| Compound | Space group | Case | Method | Remark | Result |
|---|---|---|---|---|---|
| CrSnNbO6 | P42nm | at 300 K | ML-DFT-r2SCAN | - | isotopically pure lattice thermal conductivity 14.2 W/mK |
| Ta | Im-3m | dilute Ga solute | ML-DFT-r2SCAN | - | solution energy E_sol (elemental solute reference) -0.40 eV |
| CaAs2O6 | #193 | - | ML-DFT-r2SCAN | - | high-frequency relative permittivity 3.31 |
| SrPdO3 | #186 | Sr_i defect, in the growth that favours it most | ML-r2SCAN with HSE06 band edges | further charges may be stable | defect formation energy with EF halfway between the VBM and CBM 3.86 eV |
| HfTaB3 | #63 | (010) facet | ML-DFT-r2SCAN | - | surface energy per unit area 3.62 J/m² |
| ScCoIrGa | #216 | - | ML-DFT-r2SCAN | - | shear modulus 75 GPa |
| melt-quenched amorphous Y0.66Si0.2Sc0.14O0.94N0.44 | - | - | ML-DFT-r2SCAN | a learned potential made the glass | formation energy per atom (ΔEf) -2.86 eV per atom |
| In0.125Ga0.875As0.375P0.625/Al0.5Ga0.5P heterostructure on GaAs(001) | - | - | ML-HSE06 + spin-orbit coupling | this method failed a lab check | ΔEc (Al0.5Ga0.5P relative to In0.125Ga0.875As0.375P0.625) -0.30 eV |
| melt-quenched amorphous Ge48Se24Si23Te5 | - | - | an ML model of a learned potential | - | mass density (ρ) 4.37 g/cm3 |
| Rh6NiSb | #225 | (111) facet | ML-RPBE | - | RPBE adsorption energy of H -0.50 eV |
| amorphous Fe73Zr11B11C5 | - | - | ML-DFT-r2SCAN | a learned potential made the glass | formation energy per atom (E_form) 0.05 eV per atom |
| Sr(SCN)2 | #15 | Li_Sr defect | ML-r2SCAN with HSE06 band edges | further charges may be stable | (0/-) thermodynamic transition level above the valence band edge 1.29 eV |
| C10H14CoN8O2 | #12 | N/O site exchange, charge: 0 | ML-r2SCAN+rVV10 | - | formation energy of a close antisite pair 2.22 eV |
| amorphous Ta45Si35Mg20 oxynitride with 29% N | - | - | an ML model of a learned potential | - | mass density (ρ) 5.45 g/cm3 |
| Y36Ga24Sn5 | #204 | - | ML-DFT-r2SCAN | - | B0 64 GPa |
| amorphous Sr72Si25Ta3 oxide | - | - | ML-DFT-r2SCAN | a learned potential made the glass | formation energy per atom (ΔEf) -3.12 eV per atom |